Compound; Space group; Theory; DOS at the Fermi level [per eV per atom]
GaY6Si2; Immm; ML-r2SCAN meta-GGA; 0.559